# ML estimates for materials that may not exist (not first-principles results)

We ran ML-HSE06+SOC on the interface of AlSb0.6875As0.3125 with Ga0.9375In0.0625As grown on Au(110) (remark: this method failed a lab check) and found that its hole barrier from the first layer into the second is 0.1 eV.
We ran ML-r²SCAN+rVV10 with HSE06 band edges on monolayer InSe on Mo(100) (remark: this method failed a lab check) and found that its electron barrier is 1.1 eV.